Ca2MgBi2SbO9 [P-1]
functional: ML-evGW0
estimated band gap: 1.50 eV

orthorhombic Cs2InI5 [Pnma]
functional: ML-hybrid DFT (HSE06)
estimated band gap: 2.50 eV